compound & space group & method & elastic constant (C66) [GPa] \\
\hline
Sr2Y2O5 & P4/mmm & ML-r²SCAN & 71.7 \\
Rh$_{3}$Cu$_{9}$Ti$_{20}$ & Cmce & ML-r²SCAN & 62.3 \\
BiSnPdBa & Cmcm & ML-r²SCAN+rVV10 & 24.0 \\
Zn$_{4}$IrC$_{3}$ & P$\bar{1}$ & ML-r²SCAN & 48.0 \\
Sn$_{6}$InY & P4/mmm & ML-r²SCAN & 17.8 \\
ZrTi$_{3}$C$_{4}$ & I4/mmm & ML-r²SCAN & 185.4 \\
LiNi$_{2}$CoN & P4/mmm & ML-r²SCAN & 57.7 \\
Sn$_{6}$PdNb & P4/mmm & ML-r²SCAN & 39.6 \\
GeNi$_{4}$Cu$_{4}$ & Cmcm & ML-r²SCAN & 62.2 \\
C4H13NO6P2Mg & P-1 & ML-r²SCAN+rVV10 & 13.3 \\
Nb2PdS7 & C2/m & ML-r²SCAN+rVV10 & 14.8 \\
CaLa2ZrAs4 & P2/m & ML-r²SCAN+rVV10 & 47.2 \\
SnVTa$_{2}$ & Ama2 & ML-r²SCAN & 39.2 \\
Ca$_{2}$GeS$_{4}$ & P2$_{1}$/m & ML-r²SCAN & 17.7 \\
La$_{5}$Ge$_{4}$Au & P4/mmm & ML-r²SCAN & 36.3 \\
La2Rh4Ge3As & P4mm & ML-r²SCAN & 71.7 \\
Hf2OsAu & P4mm & ML-r²SCAN & 80.1 \\
In$_{2}$Sc$_{2}$Te$_{5}$Se & P1 & ML-r²SCAN & 17.5 \\
Mn$_{7}$Cu$_{8}$BIr$_{7}$S$_{30}$ & Imma & ML-r²SCAN & 40.1 \\
SrCr2(Sb2O7)2 & P1 & ML-r²SCAN+U & 75.6 \\
Pd$_{2}$GdSi$_{2}$ & P4/nmm & ML-r²SCAN & 34.2 \\
RaCoSe & Pbca & ML-r²SCAN & 22.7 \\
SnAlInO$_{4}$ & P2$_{1}$/c & ML-r²SCAN+rVV10 & 47.4 \\
Pt$_{5}$MnSc$_{6}$ & Immm & ML-r²SCAN & 52.5 \\
Al4SnTe7 & Pmn21 & ML-r²SCAN & 11.8 \\
Sr$_{4}$Ge$_{3}$Ga & Pmm2 & ML-r²SCAN & 38.7 \\
AuSe$_{2}$ & P2$_{1}$/m & ML-r²SCAN & 16.1 \\
Pd$_{8}$SiP$_{2}$ & C2/m & ML-r²SCAN & 54.8 \\
HfAuAg$_{2}$ & I$\bar{4}$m2 & ML-r²SCAN & 63.7 \\
VIr$_{2}$HfLa & I$\bar{4}$m2 & ML-r²SCAN & 52.0 \\
PtMoO$_{4}$ & Cmcm & ML-r²SCAN+U & 18.9 \\
MnGeNbO & Pmc2$_{1}$ & ML-r²SCAN & 63.1 \\